CoAuZn5 in P4/mmm / ML-DFT (r2SCAN) / reflectance at a wavelength of 450 nm: 59.1 %
Pd3Cs in I4/mmm / ML-DFT (r2SCAN) / reflectance at a wavelength of 450 nm: 45.6 %
Au6Al2Bi in C2/m / ML-DFT (r2SCAN) / reflectance at a wavelength of 450 nm: 67.3 %
W5V4Cr in P4/mmm / ML-DFT (r2SCAN) / reflectance at a wavelength of 450 nm: 55.2 %
NbCrSi in P-62m / ML-DFT (r2SCAN) / reflectance at a wavelength of 450 nm: 53.1 %
Sr2Ru2Sn2N in C2/m / ML-DFT (r2SCAN) / reflectance at a wavelength of 450 nm: 43.7 %
Y5Co2La6 in R-3m / ML-DFT (r2SCAN) / reflectance at a wavelength of 450 nm: 57.4 %
La6CoRu2 in R-3 / ML-DFT (r2SCAN) / reflectance at a wavelength of 450 nm: 55.6 %